According to ML-r²SCAN, Ca4TiN4 (calcium titanium nitride) [P-1, #2] has a polaronic binding energy of a hole of 164 meV. According to ML-r2SCAN+rVV10 shifted to the HSE06 gap, Rb2ClF [P4/nmm, #129] has an Abbe number of 57.4.